Machine-learning estimates for known or invented materials (not calculations):

ML-r2SCAN+rVV10 with HSE06 band edges predicts that Ru(0001) on YAlO3(010) (orthorhombic perovskite structure) has an electron barrier of 4.05 eV.

ML-r²SCAN gives a BaNb$_{2}$O$_{21}$As$_{6}$(11$\bar{1}$) slab (C2/m, no. 12) a surface energy of 0.71 J/m2.

ML-r²SCAN predicts that a Ni$_{5}$Ca(21$\bar{3}$1) slab (P6/mmm, no. 191) has a surface energy of 1.86 J/m2.

ML-r2SCAN and r2SCAN+rVV10 predicts that Au$_{2}$GaTaNa$_{2}$Cl$_{14}$ (P2$_{1}$, no. 4) has an electronic permittivity of 3.47.

ML-r2SCAN+rVV10 gives InYBa$_{3}$S$_{6}$ (R$\bar{3}$c, no. 167) (remark: without LO-TO splitting) a highest zone-center phonon of 314 cm-1.

ML-r2SCAN, from the Fermi surface gives GaCrZn$_{4}$V$_{2}$Li (P4$_{2}$/mmc, no. 131) a mean plasma frequency of 2.40 eV.

ML-r2SCAN with HSE06 band edges predicts that Eu$_{Ca}$ in clinopyroxene MgCaGe$_{2}$O$_{6}$ (growth conditions giving the lowest defect formation energy) (remark: further charges may be stable) has a formation energy with Fermi level in mid gap of -0.51 eV.

ML-r2SCAN+rVV10 predicts that NaRbSe (P4/nmm, no. 129) (remark: without LO-TO splitting) has a highest zone-center phonon of 195 cm-1.

ML-r²SCAN gives WNbGaO$_{6}$ (P2$_{1}$, no. 4) a shear modulus of 71 GPa.

ML-r2SCAN+rVV10 with HSE06 band edges gives As$_{Li}$ in CdLiAs (F$\bar{4}$3m, no. 216) (remark: further charges may be stable) a transition level above valence band (+1/0) of 0.52 eV.

ML-r2SCAN+rVV10 predicts that a Sr$_{3}$Pt$_{5}$(010) slab (Pnma, no. 62) has a work function of 3.29 eV.

ML-r²SCAN gives a ThCr2Si2-type Ni$_{2}$LaAs$_{2}$(101) slab a surface energy of 0.94 J/m2.